Estimated by a model fitted to DFT

crystal, functional, work of separation per unit area [J/m2]
NdCd (100) with a ScB12 (100) overlayer, ML-r²SCAN+rVV10, 4.17
Fm-3m NaH(100) on Pm-3m RbCaF3(100), ML-r²SCAN+rVV10, 0.4